## MgNb2O6 [Pbcn]
ML-r²SCAN shifted to the HSE06 gap results
long-wavelength index of refraction: 2.12

## AlGa$_2$GdO$_6$ [No. 15]
ML-r2SCAN meta-GGA results
universal anisotropy factor A$_U$: 0.70